Estimates from a network trained on simulations for possibly hypothetical materials (not calculations).

With ML-r²SCAN+rVV10, we obtain for TaC(100) (Fm-3m) with a SrTiO3(110) (Pm-3m) overlayer (remark: this method failed a lab check) a work of interfacial separation of 1.45 J/m². With ML-r²SCAN+rVV10, we obtain for ErAuSn(100) (F-43m) with a LaAlO3(110) (Pm-3m) overlayer (remark: this method failed a lab check) a work of interfacial separation of 1.17 J/m².